ML estimates (not first-principles results)

[ML-r²SCAN] Pd3V on amorphous SiO2 (remark: a learned potential made the glass): ideal work of separation with unrelaxed surfaces = 0.5 J/m²
[ML-r²SCAN] La3Ti on amorphous ZrO2 with 2 O/nm² between them (remark: a learned potential made the glass): ideal work of separation with unrelaxed surfaces = 4.2 J/m²
[ML-r²SCAN] crystalline Hf₃IrC₄ on an Al₂O₃ substrate (remark: a learned potential made the glass): ideal work of separation with unrelaxed surfaces = 1.6 J/m²
[ML-r²SCAN] Pb3Y on amorphous HfO2 (remark: a learned potential made the glass): ideal work of separation with unrelaxed surfaces = 1.5 J/m²
[ML-r²SCAN] largely disordered Bi₃Ni on an Al₂O₃ substrate (remark: a learned potential made the glass): ideal work of separation with unrelaxed surfaces = 0.3 J/m²
[ML-r²SCAN] Ta3Sn on amorphous HfO2 (remark: a learned potential made the glass): ideal work of separation with unrelaxed surfaces = 1.3 J/m²
[ML-r²SCAN] crystalline AgIr on an Al₂O₃ substrate, with 2 interfacial O atoms per nm² (remark: a learned potential made the glass): ideal work of separation with unrelaxed surfaces = 1.7 J/m²
[ML-r²SCAN] W₃Y on a HfSiO₄ substrate (remark: a learned potential made the glass): ideal work of separation with unrelaxed surfaces = 2.3 J/m²